Estimates from a network trained on simulations for known or invented materials (not calculations):

| crystal | space group | functional | optical polarizability [Å³ per formula unit] |
|---|---|---|---|
| Cu1 Ge1 La3 Se7 | P6₃ | ML-HSE06 | 51 |
| As1 Cd1 P1 Ra1 Sr1 | Cmc2₁ | ML-HSE06 | 25 |
| F6 In2 Mn1 Si1 | Fm3̄m | ML-HSE06 | 16 |
| magnesium silver fluoride (MgAgF₆) | C2/m | ML-HSE06 | 11 |
| C₂₄H₂₃NO₅S | P1 | ML-HSE06 | 40 |
| silver mercury indium sulfide (AgHg₂InS₄) | Pmn2₁ | ML-HSE06 | 32 |
| Li1 O8 Sb3 | Cmcm | ML-HSE06 | 16 |
| Ag2Al2SSe3 | C2 | ML-r2SCAN and r2SCAN+rVV10 | 28 |
| Na3InN2 | P21/c | ML-r2SCAN | 13 |
| Ca6Ti2PtS12 | P1 | ML-r2SCAN and r2SCAN+rVV10 | 71 |
| Y3AsO6 | Cmc21 | ML-HSE06 | 16 |
| Ge1 K2 Sb2 | Ibam | ML-HSE06 | 28 |
| cadmium chromium selenide (CdCr₂Se₄) | Fd3̄m | ML-r2SCAN and HSE06 | 27 |
| gadolinium silver oxide (Gd₃AgO₆) | P1̄ | ML-HSE06 | 19 |
| magnesium cadmium sulfide (Mg₄CdS₅) | P2₁/m | ML-HSE06 | 26 |
| potassium cobalt fluoride (K₂CoF₅) | Pnma | ML-HSE06 | 8 |
| zinc manganese potassium fluoride (ZnMnK₂F₆) | Fm3̄m | ML-HSE06 | 10 |
| Rb2SI6 | P4/mnc | ML-HSE06 | 54 |
| Br1 Ca1 Cl1 | Pnma | ML-r2SCAN and r2SCAN+rVV10 | 8 |
| Cd4 S1 Se3 | P4̄3m | ML-HSE06 | 32 |
| colquiriite-type LiCaGaF₆ | - | ML-HSE06 | 6.6 |
| Ag3 Br4 Cl4 Li3 Pb1 | P1̄ | ML-HSE06 | 37 |
| NaYGeO4 | Pnma | ML-r2SCAN | 9 |
| SrVO3Br | Pnma | ML-HSE06 | 12 |
| Ca5 O2 Ru1 S6 | I2₁3 | ML-PBEsol+U | 46 |
| SiGe2W3O15 | Pmc21 | ML-HSE06 | 32 |
| As4 Cs4 Ge1 Sn1 | Cc | ML-HSE06 | 53 |
| magnesium aluminum sulfide (Mg₃Al₂S₆) | R3 | ML-r2SCAN | 30 |
| Hg4 Se3 Te1 | P4̄3m | ML-r2SCAN and r2SCAN+rVV10 | 43 |
| Au3 O10 Pd1 Te2 | P2₁/c | ML-HSE06 | 33 |
| Fe1 Mg1 P4 S12 | C2/c | ML-HSE06 | 56 |
| B5 Co1 Ho1 O10 | P2₁/c | ML-r2SCAN+U and HSE06 | 15 |